ML-r2SCAN+rVV10 with HSE06 band edges gives Sb on Ga's site in Ga2TeS2 (Cc) (in the growth that favours it most) (remark: further charges may be stable) a formation energy E_f of the defect with charge +2 for a Fermi level at the top of the valence band of 0.04 eV.
ML-r2SCAN+rVV10 with HSE06 band edges predicts that a Va_In center in InLiSe2 (I-42d) (at the defect's most favorable μ limit) (remark: further charges may be stable) has a formation energy E_f of the defect with charge +2 for a Fermi level at the top of the valence band of 1.22 eV.
ML-r2SCAN with HSE06 band edges gives a P_Tl center in AlP4Tl3 (P-43m) (at the defect's most favorable μ limit) (remark: further charges may be stable) a formation energy E_f of the defect with charge +2 for a Fermi level at the top of the valence band of 0.15 eV.
ML-r2SCAN with HSE06 band edges gives a Ti_Ta center in InO6Sr2Ta (C2/m) (at the defect's most favorable μ limit) (remark: further charges may be stable) a formation energy E_f of the defect with charge +2 for a Fermi level at the top of the valence band of -0.33 eV.